Surrogate-model predictions

ML-estimated HSE06 run on monoclinic indium gallium zinc oxide (InGaZnO₄) in P2/m, gallium-site tin next to a cobalt interstitial, an ordered alloy finished: Eb for Fermi level at the conduction band minimum (positive means attraction) = -0.42 eV